According to ML-r2SCAN+rVV10, hexagonal CaPdBi intermetallic (P6̄m2) has a plasma energy of 4.70 eV.
According to ML-r2SCAN, tetragonal Ba₂LaAg intermetallic (P4mm) has a plasma energy of 2.12 eV.
According to ML-r2SCAN, TaNbN2 (P-6m2) has a plasma energy of 1.11 eV.
At the ML-r2SCAN level, rhombohedral sodium hafnium nitride (Na₂Hf₆N₇) (R3̄m) shows a Drude plasma frequency calculated with r2SCAN of 3.69 eV.